# Machine-learning estimates for possibly hypothetical materials

## La3AlSi5SnPo6 (Cmc21)
ML-r²SCAN results
shear modulus: 20.6 GPa

## Zn2Ni3 (R-3m)
ML-r²SCAN results
shear modulus: 67 GPa

## MgBr8Th11Ge4 (P1)
ML-r2SCAN+rVV10 results
shear modulus: 22.8 GPa

## Sc12Ga3Si3C4S2 (I4/mmm)
ML-r²SCAN results
shear modulus: 75 GPa

## Cu2GeMoO6 (P21/m)
ML-r²SCAN results
shear modulus: 42.4 GPa

## LaPaGe2N2O5 (P4/mmm)
ML-r²SCAN results
shear modulus: 87 GPa

## ScLuCl6 (R-3)
ML-r2SCAN+rVV10 results
shear modulus: 12.6 GPa

## Zn2LiNa3Si2S8 (P-4)
ML-r²SCAN results
shear modulus: 14.8 GPa

## In2MgSi3PCl7 (P21/c)
ML-r2SCAN+rVV10 results
shear modulus: 7.9 GPa

## Sn2FeMgO6 (P1)
ML-r2SCAN+U results
shear modulus: 69 GPa

## SnBeAg2S4 (I-4)
ML-r2SCAN+rVV10 results
shear modulus: 19.1 GPa

## Al10La7Sr2Ge8 (Pnma)
ML-r²SCAN results
shear modulus: 45.4 GPa